# Neural-network predictions (not first-principles results)

Ba2Cr4ThIn3 in P6/mmm by ML-r2SCAN meta-GGA → colour CIELAB (L*) 75.4
rhombohedral LaCa3Se4 in R-3m by ML-r2SCAN meta-GGA → colour CIELAB (L*) 38.2
orthorhombic ordered CaMg0.5Zn2.5 in Cmcm by ML-r2SCAN meta-GGA → colour CIELAB (L*) 88.3
Mn2TiIr3Ge4 in P-4m2 by ML-r2SCAN meta-GGA → colour CIELAB (L*) 75.9